Surrogate-model predictions for materials that may not exist (not calculations):

Crystal, Symmetry, Theory, Elastic stiffness C33 [GPa]
TiMoSnC, P6₃mc, ML-r2SCAN meta-GGA, 275
Li₄Co₃Cu₉, R-3m, ML-r2SCAN meta-GGA, 203
Al₂In₄SnBi₄Au₄, R-3m, ML-r2SCAN meta-GGA, 85
Ba₂Mn₄CP₃, Amm2, ML-r2SCAN meta-GGA, 96
TaZnAg, Pnma, ML-r2SCAN meta-GGA, 220
TmZrRu₂, P4/mmm, ML-r2SCAN meta-GGA, 293
Tl₂HfAs, P-4m2, ML-r2SCAN+rVV10, 61
MgZnSe₂, Pna2₁, ML-r2SCAN+rVV10, 100
LaNiCuAl₅, Imm2, ML-r2SCAN meta-GGA, 186
YScAu₄Ga₂, R-3m, ML-r2SCAN meta-GGA, 122
Na₃Pd₂SbO₆, P6₃, ML-r2SCAN meta-GGA, 104
Sc₄SiN₃, P6₃/mmc, ML-r2SCAN meta-GGA, 330
Ti₁₀Nb₄Pd₃S₂₂, R3m, ML-r2SCAN meta-GGA, 137
AlNi8Pt6Rh, R-3m, ML-r2SCAN meta-GGA, 357
Na₂Zn₃Ta₂O₉, R32, ML-r2SCAN meta-GGA, 144
Ca₃V₂Cu₃O₁₂, P-1, ML-r2SCAN+U, 157
ZrCoGa, Cmcm, ML-r2SCAN meta-GGA, 236
rubidium copper trichloride (RbCuCl₃), P6₁22, ML-r2SCAN+rVV10 and HSE06, 44
Rh₃AgO, Cmcm, ML-r2SCAN meta-GGA, 306
Ho(ClO₄)₃, P6₃/m, ML-r2SCAN meta-GGA, 62
Ca₂CoSi, P2₁/m, ML-r2SCAN meta-GGA, 64
BaSnF₅, C2/c, ML-r2SCAN+U, 70
Y₅MoGa₂, P-4m2, ML-r2SCAN meta-GGA, 96
Ca₃Mn₃Nb₂Si₆Pd₁₀, Ama2, ML-r2SCAN meta-GGA, 195
Sc₂Cr₂Mg₄C, I4/mmm, ML-r2SCAN meta-GGA, 103
Sc8Al2Bi, C2/m, ML-r2SCAN meta-GGA, 117
MgHf₂Ir₃, P4/mmm, ML-r2SCAN meta-GGA, 240
Y₅Ru₁₉Ag₁₂, P-62m, ML-r2SCAN meta-GGA, 226
C36H30Cl4O2P2Ti, P-1, ML-r2SCAN+rVV10, 18
LaCo₄Fe₈, I4/mmm, ML-r2SCAN meta-GGA, 213
Ce₃RhIr₂Zn₃, P1, ML-r2SCAN meta-GGA, 140
La₃Zn₃Ge₈, P-6, ML-r2SCAN meta-GGA, 134